Machine-learning estimates, not calculations

Calculations on Pnma SrHfO3(010) on I-4 ZnGa2Te4(001) with ML-predicted r²SCAN+rVV10 yield a W$_{sep}$ of 1.18 J m⁻².
Calculations on a film of Cu(100) on CaIn$_{2}$P$_{2}$(0001) with ML-predicted r²SCAN+rVV10 (remark: this method failed a lab check: work of separation) yield a W$_{sep}$ of 2.27 J m⁻².
Calculations on a film of Cr(111) on LaZn(110) with ML-predicted r²SCAN+rVV10 yield a W$_{sep}$ of 2.48 J m⁻².
Calculations on a Zr(0001) coating on BeO(11$\bar{2}$0) with ML-predicted r²SCAN+rVV10 (remark: this method failed a lab check: a work of adhesion's change between two substrates) yield a W$_{sep}$ of 1.32 J m⁻².
With ML-predicted r²SCAN+rVV10, we obtain for a film of BaF$_{2}$(111) on MgPSe$_{3}$(0001) a W$_{sep}$ of 0.24 J m⁻².
Calculations on I-43d Sc4C3(100) on P42/nmc HfO2(001) with ML-predicted r²SCAN+rVV10 yield a W$_{sep}$ of 1.99 J m⁻².
Calculations on a film of LaPb$_{3}$(110) on SrPd$_{2}$(110) with ML-predicted r²SCAN+rVV10 yield a W$_{sep}$ of 1.95 J m⁻².
With ML-predicted r²SCAN+rVV10, we obtain for La(001) on MgTiO3(10−14) (ilmenite structure) (remark: this method failed a lab check: a work of adhesion's change between two substrates) a W$_{sep}$ of 1.22 J m⁻².
Calculations on a CoAl(110) coating on Sn-terminated Zr$_{2}$SnC(0001) with ML-predicted r²SCAN+rVV10 (remark: this method has passed no lab check, and failed one on pairs that react) yield a W$_{sep}$ of 2.88 J m⁻².
With ML-predicted r²SCAN+rVV10, we obtain for a film of TaRu(101) on BaF$_{2}$(110) (remark: this method failed a lab check: work of separation) a W$_{sep}$ of 1.54 J m⁻².
Calculations on a Cd(0001) coating on YSi(111) with ML-predicted r²SCAN+rVV10 (remark: this method has passed no lab check, and failed one on pairs that react) yield a W$_{sep}$ of 1.33 J m⁻².
Calculations on a film of ThTe(111) on LaCuOSe(101) with ML-predicted r²SCAN+rVV10 (remark: this method failed a lab check: work of separation) yield a W$_{sep}$ of 1.49 J m⁻².
With ML-predicted r²SCAN+rVV10, we obtain for a film of WB$_{2}$(0001) on PtTe(0001) a W$_{sep}$ of 2.24 J m⁻².
Calculations on a film of SrMg$_{2}$N$_{2}$(0001) on MgS(100) with ML-predicted r²SCAN+rVV10 yield a W$_{sep}$ of 0.6 J m⁻².
With ML-predicted r²SCAN+rVV10, we obtain for a Ce(111) coating on YAlO$_{3}$(010) (remark: this method failed a lab check: a work of adhesion's change between two substrates) a W$_{sep}$ of 2.99 J m⁻².
With ML-predicted r²SCAN+rVV10, we obtain for a film of Pt(111) on NbTe$_{2}$(20$\bar{1}$) a W$_{sep}$ of 1.65 J m⁻².
Calculations on a film of ZnGa$_{2}$O$_{4}$(110) on PtAs$_{2}$(110) with ML-predicted r²SCAN+rVV10 yield a W$_{sep}$ of 1.44 J m⁻².
Calculations on a film of MoN(10$\bar{1}$1) on ZrTe$_{5}$(021) with ML-predicted r²SCAN+rVV10 yield a W$_{sep}$ of 1.43 J m⁻².
With ML-predicted r²SCAN+rVV10, we obtain for P63/mmc Ru(10-10) on Pm-3m BaNbO3(100) a W$_{sep}$ of 3.04 J m⁻².
With ML-predicted r²SCAN+rVV10, we obtain for a film of LaRh(010) on Au$_{2}$O$_{3}$(110) (remark: this method failed a lab check: work of separation) a W$_{sep}$ of 5.61 J m⁻².
With ML-predicted r²SCAN+rVV10, we obtain for Fm-3m Ag(110) on P21/c Ba2TiO4(001) (remark: this method failed a lab check: work of separation) a W$_{sep}$ of 0.67 J m⁻².
With ML-predicted r²SCAN+rVV10, we obtain for a film of YbHg(110) on TcP$_{3}$(100) (remark: this method failed a lab check: work of separation) a W$_{sep}$ of 2.11 J m⁻².
Calculations on P4/mmm CuAu(001) on P6/mmm SrAg5(0001) with ML-predicted r²SCAN+rVV10 yield a W$_{sep}$ of 2.61 J m⁻².
With ML-predicted r²SCAN+rVV10, we obtain for F-43m InP(111)B on R-3m KLaTe2(0001) a W$_{sep}$ of 0.45 J m⁻².